Values estimated by a neural network for known or invented materials (not simulated directly).

Task: estimate the ML-r2SCAN with HSE06's shift result for amorphous B30Y6.8Al3.2O60 (remark: a learned potential made the glass; this method failed a lab check).
Answer: estimated Tauc band gap 6.92 eV

Q: What does ML-r2SCAN+rVV10 give for cubic zirconia (110) with a tantalum nitride (10-10) (P-6m2) overlayer (remark: this method failed a lab check)?
A: The interface separation energy is 1.45 J m-2.

Task: estimate the ML-r2SCAN+rVV10 result for monolayer BiOI on Au(110).
Answer: unrelaxed separation energy per unit area 0.52 J m-2

Task: estimate the ML-r2SCAN with HSE06 band edges result for Al incorporated on the Mg sublattice (AlMg) in trigonal Mg2O3Zn (P-3m1) (remark: further charges may be stable).
Answer: (1+/0) donor level above the valence band 4.97 eV

Q: What does ML-HSE06 hybrid DFT give for trigonal MoO7SbY(11-21) surface (P-3) (from the bulk band edges)?
A: The VBM depth below vacuum is 8.88 eV.

Task: estimate the ML-r2SCAN+D3 result for amorphous SiAsSeS (atomic ratio Si:As:Se:S = 9:52:21:18) (remark: a learned potential made the glass).
Answer: estimated band gap (tail states excluded) 1.69 eV

Task: estimate the ML model of the study of adsorption in HSE06 (starting from r2SCAN's structures) result for the (100) surface of ZrNbGa (P4/nmm).
Answer: H adsorption energy (HSE06) -1.29 eV

Q: What does ML-r2SCAN+rVV10 give for Ca8Nb4As3N9 (Pnn2)?
A: The bulk modulus is 76 GPa.

Task: estimate the ML-r2SCAN+rVV10 with HSE06 band edges result for B2 YAg (100) deposited on CaFe2O4-type strontium yttrium oxide (100) (remark: this method failed a lab check).
Answer: electron Schottky barrier 0.99 eV

Task: estimate the ML-DD-RSH-CAM result for Mg on the Se site (MgSe) in monoclinic HgMgSe2 (Cm) (remark: further charges may be stable).
Answer: (1+/0) donor level above the valence band 1.71 eV

Q: What does ML-r2SCAN+rVV10 give for tetragonal germanium dioxide (100) with a rhombohedral chromium tribromide (0001) overlayer (remark: this method failed a lab check)?
A: The interface separation energy is 0.21 J m-2.

Task: estimate the ML-r2SCAN+rVV10 with HSE06 band edges result for orthorhombic strontium metavanadate (100) on top of trigonal lanthanum oxysulfide (0001).
Answer: valence band lineup (film measured from the substrate) -3.40 eV

Q: What does ML-r2SCAN meta-GGA give for rhombohedral BeLi4N2(11-26) surface (R-3m)?
A: The VBM depth below vacuum is 2.94 eV.

Task: estimate the ML-r2SCAN meta-GGA result for the Ni_Zn–Zn_Ni double antisite in orthorhombic Ba2NiZn (Amm2) (charge: 0).
Answer: energy required to interchange two atoms on nearby lattice sites 0.26 eV

Q: What does ML-r2SCAN with HSE06 band edges give for the TaIr3/β-Ga2O3 (001) interface (remark: this method failed a lab check)?
A: The electron Schottky barrier is 0.53 eV.

Task: estimate the ML-r2SCAN meta-GGA result for CaIrF5 (C2/c).
Answer: bulk modulus 70 GPa

Q: What does ML-r2SCAN meta-GGA give for orthorhombic Eu2GaSi(001) surface (Amm2)?
A: The WF is 2.24 eV.

Q: What does ML-r2SCAN+rVV10 with HSE06 band edges give for P63/mmc MnTe(0001) on I4/mcm TlInSe2(100), fit 2?
A: The valence band lineup (film measured from the substrate) is 0.61 eV.

Q: What does ML-r2SCAN with hybrid band edges give for amorphous Sc0.9Tm0.1O1.5 on top of gallium nitride (remark: a learned potential made the glass; this method failed a lab check; 4f levels left out)?
A: The electron tunneling barrier is 1.66 eV.

Q: What does ML-r2SCAN, quasi-harmonic to first order give for Sc4TaWC4Br2 (R3m)?
A: The r²SCAN orientation-averaged coefficient of linear thermal expansion at 300 K is 8.6 ppm/°C.

Task: estimate the ML-r2SCAN meta-GGA result for IrMo on amorphous Al2O3 (remark: a learned potential made the glass; this method failed a lab check).
Answer: effective metal work function 4.39 eV

Q: What does ML-r2SCAN meta-GGA give for silver dissolved at low concentration in alpha-aluminum?
A: The impurity solution energy relative to its pure element is 0.21 eV.

Q: What does ML-r2SCAN meta-GGA give for cubic FeMo3NNi (P213)?
A: The plasma energy ħω_p is 1.54 eV.

Task: estimate the ML-r2SCAN meta-GGA result for SrMg2F6 (P-31m).
Answer: direction-averaged phonon thermal conductivity of the isotopically pure crystal at 300 K from the Boltzmann transport equation with r2SCAN 5.7 W/m-K